Estimates for ideal, clean interfaces

{"formula": "BaNbO3(111)/MoN(11-20) interface", "xc": "estimated r2SCAN+rVV10", "work of separation (WoS) [J/m^2]": 4.11}
{"formula": "SrRuO3(010)/SrTiO3(100) interface", "xc": "estimated r2SCAN+rVV10", "remark": "this method failed a lab check: work of separation", "work of separation (WoS) [J/m^2]": 3.08}
{"formula": "Fm-3m Ag(100) on I4/mmm ZrH2(101)", "xc": "estimated r2SCAN+rVV10", "work of separation (WoS) [J/m^2]": 1.94}
{"formula": "Cu3NbS4(100)/YN(100) interface", "xc": "estimated r2SCAN+rVV10", "work of separation (WoS) [J/m^2]": 1.15}
{"formula": "Ti(10-10)/KCl(100) interface", "xc": "estimated r2SCAN+rVV10", "remark": "this method failed a lab check: work of separation", "work of separation (WoS) [J/m^2]": 0.83}
{"formula": "TiIr3(110)/HoTl(110) interface", "xc": "estimated r2SCAN+rVV10", "work of separation (WoS) [J/m^2]": 4.4}
{"formula": "YZn(110)/CaZnF4(001) interface", "xc": "estimated r2SCAN+rVV10", "remark": "this method failed a lab check: work of separation", "work of separation (WoS) [J/m^2]": 1.83}
{"formula": "ErMg(100)/Ru5Si3(010) interface", "xc": "estimated r2SCAN+rVV10", "work of separation (WoS) [J/m^2]": 3.93}
{"formula": "TbZn(110)/Ir(111) interface", "xc": "estimated r2SCAN+rVV10", "work of separation (WoS) [J/m^2]": 4.29}
{"formula": "MnTe(10-10)/SrAgP(10-10) interface", "xc": "estimated r2SCAN+rVV10", "work of separation (WoS) [J/m^2]": 0.7}
{"formula": "Ga(010) on CaF2(111) (fluorite structure)", "xc": "estimated r2SCAN+rVV10", "remark": "this method failed a lab check: a work of adhesion's change between two substrates", "interfacial cleavage energy [J/m^2]": 0.31}
{"formula": "Fd-3m LuIr2(100) on Cmcm ScSi(111)", "xc": "estimated r2SCAN+rVV10", "work of separation (WoS) [J/m^2]": 3.64}
{"formula": "TiAl(101) on Li3PO4(010) (lithiophosphate type)", "xc": "estimated r2SCAN+rVV10", "remark": "this method failed a lab check: a work of adhesion's change between two substrates", "interfacial cleavage energy [J/m^2]": 0.87}
{"formula": "InBi(102)/NiAl(110) interface", "xc": "estimated r2SCAN+rVV10", "work of separation (WoS) [J/m^2]": 1.39}
{"formula": "YH2(111)/LiI(111) interface", "xc": "estimated r2SCAN+rVV10", "remark": "this method failed a lab check: work of separation", "work of separation (WoS) [J/m^2]": 0.34}
{"formula": "Bi2O2Te(101)/BaNiF6(10-10) interface", "xc": "estimated r2SCAN+rVV10", "work of separation (WoS) [J/m^2]": 0.76}